Surrogate-model predictions

hexagonal Ru(10-10)/body-centered tetragonal In(110) interface; ML-predicted r2SCAN+rVV10; work of separation 3.14 J/m²
Fm-3m Au(111) on I-42m Cu2HgGeS4(110); ML-predicted r2SCAN+rVV10 (remark: this method failed a lab check: work of separation); work of separation 1 J/m²
rhombohedral IrF3(01-12)/monoclinic Nb2O5(100) interface; ML-predicted r2SCAN+rVV10; work of separation 1.57 J/m²
rutile IrO2(100)/cubic TiC(100) interface; ML-predicted r2SCAN+rVV10; work of separation 3.04 J/m²